Surrogate-model predictions

* corundum (Al₂O₃), complex formed by Zr replacing Al and interstitial Cu (Zr_Al–Cuᵢ): ML-HSE binding energy E_b for neutral defects (isolated defects minus complex) 2.14 eV
* α-quartz SiO₂, complex formed by Fe replacing Si and Ga replacing Si (FeSi–GaSi): surrogate HSE binding energy E_b for (Fe_Si–Ga_Si)⁻² formed from Fe_Si⁻¹ + Ga_Si⁻¹ (isolated defects minus complex) -1.11 eV
* ferroelectric orthorhombic HfO₂, complex formed by La replacing Hf and Sn replacing Hf (LaHf–SnHf): ML-predicted HSE binding energy E_b for Fermi level at the host's own trapped hole's level (isolated defects minus complex) 0.23 eV
* monoclinic Ga₂O₃, complex formed by Ca replacing Ga and a missing Ga atom (CaGa–VGa): estimated HSE binding energy E_b for (Ca_Ga–v_Ga)⁺¹ formed from Ca_Ga⁰ + v_Ga⁺¹ (isolated defects minus complex) 1.48 eV
* 4H-SiC, complex formed by Co replacing C and the C self-interstitial (Co_C–Cᵢ): ML-estimated HSE binding energy E_b for (Co_C–Cᵢ)⁺¹ formed from Co_C⁰ + Cᵢ⁺¹ (isolated defects minus complex) 2.59 eV
* cubic BN in No. 216, complex formed by Zr replacing B and interstitial H (Zr_B–Hᵢ): ML-estimated HSE binding energy E_b for neutral defects (isolated defects minus complex) 3.28 eV